Properties predicted by machine learning for materials that may not exist (not calculations)

With ML-r2SCAN+U, we obtain for MoRb₂F₇ (space group Pmn2₁) a first moment of the normalized phonon density of states of 244 1/cm.
Calculations on Pd₂IrSi₂ (space group I4/mmm) with ML-r2SCAN meta-GGA yield a first moment of the normalized phonon density of states of 211 1/cm.
With ML-r2SCAN+U, we obtain for PbVTi₄MgO₁₀ (space group P1̄) a first moment of the normalized phonon density of states of 357 1/cm.
With ML-r2SCAN meta-GGA, we obtain for RhTa₈ (space group I4/mmm) a first moment of the normalized phonon density of states of 131 1/cm.
With ML-r2SCAN+rVV10, we obtain for CaBa₃S₄ (space group Cmmm) a first moment of the normalized phonon density of states of 145 1/cm.
With ML-r2SCAN meta-GGA, we obtain for AlScGeO (space group R3̄m) a first moment of the normalized phonon density of states of 270 1/cm.
With ML-r2SCAN meta-GGA, we obtain for Dy3HfGa3Ir2S9 (space group P-1) a first moment of the normalized phonon density of states of 190 1/cm.
Calculations on MoPdO₄ (space group C2/c) with ML-r2SCAN meta-GGA yield a first moment of the normalized phonon density of states of 382 1/cm.